Learned estimates of DFT results for possibly hypothetical materials (not simulated directly):

Mg₂TiC₂(011̄5) surface (space group R3̄m)
functional: ML-r2SCAN+rVV10
E_surf: 1.19 J m⁻²

amorphous lead silicon oxide (Pb₀.₆₇Si₀.₃₃O₁.₃₃)
functional: ML-r2SCAN with HSE06's shift
remark: a learned potential made the glass; this method failed a lab check
estimated Tauc gap energy E_T: 3.39 eV

Ba impurity in Ru at T = 900 K
functional: ML-r2SCAN meta-GGA
free energy of grain boundary segregation: -1.88 eV

Na₃FeO₃ (space group P2₁/c)
functional: ML-r2SCANh
ε_inf: 2.95

germanium monoxide (GeO) (space group C2/c)
functional: ML-r2SCANh
E_f: -1.20 eV atom⁻¹

amorphous titanium aluminum strontium oxide (Ti₀.₇₄Al₀.₂Sr₀.₀₆O₁.₈₄)
functional: ML-r2SCAN meta-GGA
remark: a learned potential made the glass
static dielectric constant: 23.7

MoP(0001) contact to AgGaS₂(103)
functional: ML-r2SCAN+rVV10 with HSE06 band edges
remark: this method failed a lab check
n-type Schottky barrier: 0.94 eV

interface of In₀.₃₇₅Al₀.₆₂₅P₀.₉₃₇₅Sb₀.₀₆₂₅ with GaAs, strained to GaAs (001)
functional: ML-HSE06 + SOC
remark: this method failed a lab check
VBM of In₀.₃₇₅Al₀.₆₂₅P₀.₉₃₇₅Sb₀.₀₆₂₅ relative to GaAs: -0.54 eV

TaC(100) contact to 1L-h-BN
functional: ML-r2SCAN+rVV10
work of adhesion W_adh for rigid separation: 0.42 J m⁻²

β-Al0.75Ga1.25O3/β-Al1.5In0.5O3 on β-Al0.25Ga1.75O3(−201)
functional: an ML model of a dielectric-dependent hybrid + SOC
remark: this method failed a lab check
VBM of β-Al₀.₇₅Ga₁.₂₅O₃ relative to β-Al₁.₅In₀.₅O₃: -0.08 eV

Sr₂OCl₂ (space group P3̄m1)
functional: ML-HSE06+D3
estimated E_g: 5.52 eV

CrBr₃(0001) with a BaSnO₃(100) overlayer
functional: ML-r2SCAN+rVV10
remark: this method failed a lab check
work of separation: 0.37 J m⁻²